ML-r2SCAN+rVV10 with HSE06 band edges gives Rh(001)/InTaO4(010) (wolframite type) an electron barrier of 2.00 eV.